{"compound": "glassy Zr67B33", "method": "ML-r2SCAN", "remark": "a learned potential made the glass", "density [g/cm³]": 6.2}
{"compound": "Bi2O3-doped Ta2O5 glass (23 mol% Bi2O3)", "method": "ML-r²SCAN+rVV10", "remark": "a learned potential made the glass", "density [g/cm³]": 7.9}
{"compound": "amorphous Sb17Ga64Se19", "method": "ML-r²SCAN+rVV10", "remark": "a learned potential made the glass", "density [g/cm³]": 5.4}
{"compound": "SnO2-GeO2-SiO2-Al2O3 glass (34.6 mol% GeO2, 13.6 mol% SiO2 and 4.7 mol% Al2O3, balance SnO2)", "method": "ML-r²SCAN+rVV10", "remark": "a learned potential made the glass", "density [g/cm³]": 5.0}
{"compound": "In2O3-SnO2-Al2O3-HfO2 glass (27.1 mol% In2O3, 23.6 mol% HfO2 and 11.8 mol% Al2O3, balance SnO2)", "method": "ML-r²SCAN+rVV10", "remark": "a learned potential made the glass", "density [g/cm³]": 6.8}
{"compound": "TeO2-B2O3-Y2O3-In2O3 glass (19.3 mol% B2O3, 7.3 mol% Y2O3 and 6.7 mol% In2O3, balance TeO2)", "method": "ML-r²SCAN+rVV10", "remark": "a learned potential made the glass", "density [g/cm³]": 4.9}
{"compound": "S51Sb49 glass", "method": "ML-r²SCAN+rVV10", "remark": "a learned potential made the glass", "density [g/cm³]": 4.4}
{"compound": "amorphous Ge56In11Se33", "method": "ML-r²SCAN+rVV10", "remark": "a learned potential made the glass", "density [g/cm³]": 5.2}
{"compound": "In2O3-Al2O3-SiO2 glass (38.5 mol% Al2O3 and 7.7 mol% SiO2, balance In2O3)", "method": "ML-r²SCAN+rVV10", "remark": "a learned potential made the glass", "density [g/cm³]": 5.4}
{"compound": "amorphous Sn74Ga22Ge4 oxide", "method": "ML-r²SCAN+rVV10", "remark": "a learned potential made the glass", "density [g/cm³]": 6.3}
{"compound": "Te38Sb34Si28 glass", "method": "ML-r²SCAN+rVV10", "remark": "a learned potential made the glass", "density [g/cm³]": 5.0}
{"compound": "glassy Ta0.9Zr0.1", "method": "ML-r2SCAN", "remark": "a learned potential made the glass", "density [g/cm³]": 14.9}